Surrogate-model predictions

At the ML-HSE06 level, the C_i-Cu_i pair in cubic diamond (C) (remark: shallow levels aren't counted) shows a transition level above valence band (+1/0) of 1.87 eV.

According to ML-predicted HSE06, substitutional Mo on the La site paired with the V_O defect at nearest-neighbour distance in hexagonal La2O3 (remark: shallow levels aren't counted) has a transition level above valence band (-1/-2) of 4.55 eV.

At the estimated HSE06 level, fluorine replacing an oxygen atom paired with a C_i interstitial in wurtzite BeO (remark: shallow levels aren't counted) shows a ε(+3/+2) above the valence band maximum of 2.3 eV.

At the ML-estimated HSE06 level, a complex of a V_Si vacancy and interstitial Fe in SiGe, ordered as zinc blende (the real alloy is random) (remark: shallow levels aren't counted) shows a (0/-1) level measured from the valence band maximum of 0.58 eV.

At the ML-estimated HSE06 level, a C_Al substitution next to a Sr_Al substitution in zinc-blende AlAs (remark: shallow levels aren't counted) shows a +2/+1 level relative to the VBM of 0.06 eV.

According to ML-HSE06, Na on Al's site next to P on Al's site in α-Al2O3 [R-3c] (remark: shallow levels aren't counted) has a E(0/-2) − E_VBM of 5.73 eV.

At the estimated HSE06 level, a vacancy on the O sublattice as a nearest neighbour of a single Ni interstitial in zincite (ZnO) (remark: shallow levels aren't counted) shows a +4/+3 thermodynamic level (from VBM) of 0.1 eV.

According to surrogate HSE06, the C_B-Nb_B pair in cubic BN (remark: shallow levels aren't counted) has a ε(+2/+1) − E_V of 2.87 eV.